Task: estimate the ML-r2SCAN result for W with As in solid solution (900 K).
Answer: grain boundary segregation free energy -1.81 eV

Q: What does ML-r2SCAN give for Ru with Se in solid solution (450 K)?
A: The grain boundary segregation free energy is -1.26 eV.

Q: What does ML-r2SCAN give for Al with In in solid solution (900 K)?
A: The grain boundary segregation free energy is -0.49 eV.

Q: What does ML-r2SCAN give for Rh with Ti in solid solution (450 K)?
A: The grain boundary segregation free energy is -0.17 eV.

Q: What does ML-r2SCAN give for Al with Se in solid solution (650 K)?
A: The grain boundary segregation free energy is -0.89 eV.

Task: estimate the ML-r2SCAN result for Ge in Ni at 500 K.
Answer: grain boundary segregation free energy -0.38 eV

Q: What does ML-r2SCAN give for Bi in Ru at 500 K?
A: The grain boundary segregation free energy is -1.06 eV.

Q: What does ML-r2SCAN give for F in Cu at 400 K?
A: The grain boundary segregation free energy is -1.01 eV.

Task: estimate the ML-r2SCAN result for Al with Ga in solid solution (800 K).
Answer: grain boundary segregation free energy -0.24 eV

Q: What does ML-r2SCAN give for Ni with Re in solid solution (500 K)?
A: The grain boundary segregation free energy is -0.15 eV.

Task: estimate the ML-r2SCAN result for Rh with N in solid solution (550 K).
Answer: grain boundary segregation free energy -0.91 eV

Q: What does ML-r2SCAN give for Cu with Rh in solid solution (750 K)?
A: The grain boundary segregation free energy is -0.13 eV.